formula, space group, system, functional, remark, ionisation energy [eV]
Dy2O2(CN2), P-3m1, "(10-12) surface, from the bulk band edges", ML-r2SCAN meta-GGA, 4f levels left out, 5.85
GdFeO3-type BiRhO3, -, "(100) surface, from the bulk band edges", ML-HSE06 hybrid DFT, -, 5.58
BaInTaO5, "C2/c, no. 15", "(11-1) surface, from the bulk band edges", ML-HSE06 hybrid DFT, -, 6.30
CaCl2, "Pnma, no. 62", "(001) surface, from the bulk band edges", ML-r²SCAN+rVV10, -, 7.80
Ca3InSb3, "Pnma, no. 62", "(100) surface, from the bulk band edges", ML-HSE06 hybrid DFT, -, 3.57
BaAl2Te4, "Cccm, no. 66", "(111) surface, from the bulk band edges", ML-r²SCAN+rVV10, -, 5.54
Sr2ScRuO6, P21/c, "(21-1) surface, from the bulk band edges", ML-r2SCAN meta-GGA, -, 5.67
La2SbO5, C2/c, "(110) surface, from the bulk band edges", ML-r²SCAN+U, -, 4.87
AgScS2, "I-42d, no. 122", "(001) surface, from the bulk band edges", ML-r2SCAN meta-GGA, -, 6.91
RbNbO2F2, "P2_1/c, no. 14", "(100) surface, from the bulk band edges", ML-HSE06 hybrid DFT, -, 5.70
BaNb8O14, "Pbam, no. 55", "(041) surface, from the bulk band edges", ML-r2SCAN meta-GGA, -, 4.64
K4Sr3Si2N6, "C2/m, no. 12", "(001) surface, from the bulk band edges", ML-HSE06 hybrid DFT, -, 1.72